Estimated by a model fitted to DFT

zinc-blende BN, La_B-Ni_i complex / ML-estimated HSE06 / binding energy evaluated at the valence band's top: 0.04 eV
4H-SiC, first-neighbour pair formed by an extra Mn atom between lattice sites and Ge at a site normally held by Si / estimated HSE06 / neutral-state association energy: -0.01 eV
polar orthorhombic HfO2, Ta occupying one Hf site directly beside Be substituting for Hf / ML-estimated HSE06 / neutral complex dissociation energy: 3.9 eV
Hf0.5Zr0.5O2 in hafnia's polar orthorhombic form, with Hf and Zr in alternate (001) planes, complex of C replacing an O atom and a Se_O substitution / surrogate HSE06 / fixed-charge binding energy (q = -2): 0.24 eV
zinc-blende CdTe, nearest-neighbor pair of a Cd vacancy and substitutional Ag on the Cd sublattice / ML-estimated HSE06 / binding energy (positive if they attract) (Fermi level at mid-gap): -0.2 eV
fluorite CaF2, La replacing a Ca atom next to a Co atom at an interstitial site / ML-predicted HSE06 / energy released by the reaction La_Ca(0) + Co_i(-1) → La_Ca–Co_i(-1): 0.58 eV
silicon, zinc substituting for silicon paired with a nitrogen atom at an interstitial site / ML-HSE06 / binding energy when E_F lies at the valence band's top: 1.5 eV
α-quartz SiO2, nearest-neighbor pair of zinc at a silicon site and iron substituting for silicon / surrogate HSE06 / binding energy of the pair in charge state -3: -1.81 eV
diamond-cubic Ge (space group Fd-3m), nearest-neighbor pair of an extra, interstitial O atom and a Cl atom at an interstitial site / surrogate HSE06 / binding energy (positive if they attract) (between neutral defects): 0.51 eV
2H-WS2 (space group P63/mmc), vacancy on the W sublattice adjacent to an interstitial Mn atom / ML-HSE06 / energy gain upon v_W(-2) + Mn_i(0) → v_W–Mn_i(-2): 3.18 eV
β-Si3N4 (space group P63/m), first-neighbour pair formed by the Cr_i defect and a single Si atom replacing N / ML-estimated HSE06 / binding energy associated with Si_N(+1) + Cr_i(+1) → Si_N–Cr_i(+2): 0.81 eV
hexagonal La2O3, nearest-neighbor pair of the lanthanum vacancy and a C_La substitution / ML-predicted HSE06 / energy released by the reaction C_La(+2) + v_La(0) → C_La–v_La(+2): 0.82 eV
crystalline InGaZnO4, with Ga and Zn ordered in rows, Ti on Ga's site next to interstitial Be / ML-HSE06 / complex binding energy, Ti_Ga(+1) + Be_i(+2) → Ti_Ga–Be_i(+3): -0.69 eV
rutile TiO2, In_Ti-Cu_i pair / estimated HSE06 / equilibrium binding energy at mid-gap: 0.22 eV
bixbyite In2O3, C on O's site next to Fe on In's site / surrogate HSE06 / binding energy (attraction positive) for C_O(+2) + Fe_In(-1) → C_O–Fe_In(+1): 1.91 eV
rock-salt MgO, extra, interstitial H atom beside a Co interstitial / estimated HSE06 / fixed-charge binding energy for Co_i(+3) + H_i(+1) → Co_i–H_i(+4): -1.06 eV
wurtzite GaN, Cu on the Ga sublattice immediately neighbouring a single B atom replacing Ga / estimated HSE06 / defect-pair binding energy for B_Ga(0) + Cu_Ga(0) → B_Ga–Cu_Ga(0): 0.31 eV
cubic ZnSe, Cl on Se's site next to Sr on Zn's site / surrogate HSE06 / equilibrium binding energy at the valence band's top: 0.33 eV
diamond (carbon), pair made of an interstitial vanadium atom and a substitutional B atom / ML-HSE / binding energy (positive if they attract) (B_C(-1) + vanadium_i(+1) → B_C–vanadium_i(0)): 1.53 eV
alpha-Al2O3 (space group R-3c), Ge on Al's site next to Li on Al's site / surrogate HSE06 / binding energy of the complex formed via Ge_Al(+1) + Li_Al(-1) → Ge_Al–Li_Al(0): 0.79 eV
cubic GaP, Mg on Ga's site next to Ta on Ga's site / surrogate HSE06 / equilibrium binding energy at the valence band's top: 0.69 eV
ZB GaAs, complex of Mg substituting for Ga and interstitial Cu / surrogate HSE06 / binding energy in the neutral charge state: 1.85 eV
α-quartz GeO2 (space group P3121), Be substituting for Ge paired with a vacancy on the O sublattice at nearest-neighbour distance / estimated HSE06 / energy gain upon Be_Ge(-2) + v_O(0) → Be_Ge–v_O(-2): 0.34 eV
zircon (ZrSiO4), nearest-neighbour configuration of Ta on the Si sublattice and the As-on-O substitution / surrogate HSE06 / binding energy (positive if they attract) (between neutral defects): 3.42 eV
zinc-blende InP (space group F-43m), Sb on In's site next to interstitial Cr / ML-predicted HSE06 / binding energy with pair and constituents neutral: 0.37 eV
orthorhombic Si2N2O, complex of germanium replacing a silicon atom and interstitial lithium / surrogate HSE06 / binding energy associated with Ge_Si(0) + Li_i(-1) → Ge_Si–Li_i(-1): 2.38 eV
ZnTe (space group F-43m), N_i-O_i complex / surrogate HSE06 / binding energy with the Fermi level at the conduction band's bottom: 0.4 eV
wurtzite AlN (space group P63mc), Mn_Al substitutional defect paired with substitutional Y on the Al site at nearest-neighbour distance / ML-HSE06 / binding energy (positive if they attract) (Mn_Al(+1) + Y_Al(0) → Mn_Al–Y_Al(+1)): 0.22 eV
B4 ZnO, defect pair of a native Zn interstitial and interstitial vanadium / ML-predicted hybrid DFT (HSE06) / complex binding energy (vanadium_i^{•} + Zn_i^{••} + 2 e⁻ -> (vanadium_i-Zn_i)^{•}, isolated defects minus complex): 0.19 eV
α-BeO, nearest-neighbor pair of a H_i interstitial and a Cr atom at an interstitial site / ML-estimated HSE06 / reaction energy gain for Cr_i(0) + H_i(-1) → Cr_i–H_i(-1): 0.89 eV
monoclinic Ga2O3, Be_i defect as a nearest neighbour of the Al-on-Ga substitution / ML-HSE06 / equilibrium binding energy at mid-gap: 0.02 eV
monoclinic ZrO2, substitutional Ni on the Zr site next to substitutional As on the O site / estimated HSE06 / complex binding energy for total charge +5: 3.24 eV